Estimates from a network trained on simulations for possibly hypothetical materials:

Q: What does ML-TASK give for Li2C2 [Cmce]?
A: The estimated VBM–CBM gap is 4.48 eV.

Q: What does ML-DFT-r2SCAN give for Ti6VZn3Ni6Al12 [R-3]?
A: The modulus of rigidity (G) is 84 GPa.

Q: What does ML-DFT-r2SCAN give for Sc4FeIr3 [I4/mmm]?
A: The ωp is 3.42 eV.

Q: What does ML-r2SCAN+U give for Mn4Ni9MoO20 [P3m1] (at 300 K)?
A: The lattice thermal conductivity without isotope scattering is 14.5 W/mK.

Task: estimate the ML-r2SCAN with HSE06 band edges result for LaGa2 deposited on AlGaN2(10-10) (remark: this method failed a lab check).
Answer: Schottky barrier Φn 1.80 eV

Q: What does ML-r2SCAN+U give for Mg9V16O25 [C2/m]?
A: The effective mass (holes) is 9.8 m0.

Q: What does ML-DFT-r2SCAN give for TiMnAg2P2Se2 [P1]?
A: The E_f is -0.55 eV per atom.

Task: estimate the ML-r2SCAN+rVV10 result for the VC(110) (rock salt type)/Pb(111) interface (remark: this method failed a lab check).
Answer: separation work 2.03 J/m2

Q: What does ML-DFT-r2SCAN give for Y3Ni7Al2 [R-3m]?
A: The estimated VBM–CBM gap is 0.00 eV.

Task: estimate the ML-DFT-r2SCAN result for K14Na21As5O30(102) [P4/mmm].
Answer: ionization potential (IP) 2.50 eV

Task: estimate the ML-DFT-r2SCAN result for Mn7Ni8Al [Pm-3m].
Answer: E_f -0.33 eV per atom

Task: estimate the ML-DFT-r2SCAN result for amorphous hafnium aluminum oxynitride (Hf0.71Al0.29O1.419N0.291) (remark: a learned potential made the glass).
Answer: εs 18.0

Q: What does ML-DFT-r2SCAN give for RhPt2(011) [Immm]?
A: The workfunction is 5.17 eV.

Q: What does ML-DFT-HSE06 give for Cs vacancy in Cs4HfO4 [Ibam] (remark: further charges may be stable)?
A: The (0/-) thermodynamic transition level above the valence band edge is 0.64 eV.

Task: estimate the ML-DFT-r2SCAN result for ScCuAuIn [F-43m].
Answer: modulus of rigidity (G) 35.4 GPa

Q: What does ML-r2SCAN+rVV10 give for R-3 ZnSnF6(01-12) on Immm K2PtS2(011) (remark: this method failed a lab check)?
A: The ideal work of separation (W_sep) is 0.45 J/m2.

Q: What does ML-r2SCAN+U give for HfV2O7(100) [C2] (from the bulk band edges)?
A: The ionization potential (IP) is 8.84 eV.

Task: estimate the ML-r2SCAN+rVV10 with HSE06 band edges result for CoCr2O4(110) [Fd-3m]/KTbS2(0001) [R-3m] (remark: 4f levels left out).
Answer: valence-band offset (film minus the substrate) -1.96 eV

Q: What does ML-DFT-r2SCAN give for Cs3NaErTl2F13 [Fmm2]?
A: The modulus of rigidity (G) is 16.4 GPa.

Q: What does ML-DFT-HSE06 give for I on Se's site in MgBeCd2Se4 [I-42m] (remark: further charges may be stable)?
A: The (+/0) thermodynamic transition level above the valence band edge is 2.54 eV.

Task: estimate the ML-r2SCAN with HSE06 band edges result for antimony on the magnesium site in Mg4BeS5 [I-4m2] (in the growth that favours it most) (remark: further charges may be stable).
Answer: formation energy ΔEf with the Fermi level at the center of the bandgap 1.42 eV

Q: What does ML-r2SCAN+rVV10 give for a-Ti0.59Al0.41Ox (remark: a learned potential made the glass)?
A: The gravimetric density is 3.67 g/cc.

Q: What does ML-DFT-r2SCAN give for Ga5Al5BiSb7As2 [P1]?
A: The incompressibility is 55 GPa.

Q: What does ML-r2SCAN+rVV10 give for K12Al3BSe12 [Pna2_1]?
A: The effective mass (holes) is 11.6 m0.

Task: estimate the ML-r2SCAN+rVV10 result for amorphous aluminum-silicon-selenium (10 at.% Al, 20 at.% Si and 70 at.% Se) (remark: a learned potential made the glass).
Answer: gravimetric density 3.52 g/cc

Task: estimate the ML-r2SCAN+rVV10 with HSE06 band edges result for LiF(100) [Fm-3m]/As2S3(010) [P2_1/c].
Answer: valence-band offset (film minus the substrate) -3.36 eV

Q: What does ML-DFT-r2SCAN give for Ca7LaMg7InSn40 [P-1]?
A: The E_f is -0.23 eV per atom.

Task: estimate the ML-DFT-r2SCAN result for Mn2RhPt9 [P4/mmm].
Answer: modulus of rigidity (G) 90 GPa

Q: What does ML-DFT-r2SCAN give for amorphous SiO2/HfO2 with an oxide layer of 50% Ca and 50% La (remark: a learned potential made the glass; this method failed a lab check; the HfO2 is largely crystalline)?
A: The Vth shift is -0.789 V.

Task: estimate the ML-r2SCAN+rVV10 result for the LiTaO3(10−10) (lithium niobate type)/Mo(110) interface (remark: this method failed a lab check).
Answer: separation work 1.79 J/m2

Task: estimate the ML-r2SCAN+rVV10 with HSE06 band edges result for the NbAs2(10-1) [C2/m]/ZnGeO3(0001) [R-3] contact (remark: this method failed a lab check).
Answer: Schottky barrier Φn 2.16 eV

Q: What does ML-DFT-r2SCAN give for Cu2MgGeSe2S2 [Fmm2] (remark: without LO-TO splitting)?
A: The highest Γ-point phonon frequency is 358 cm-1.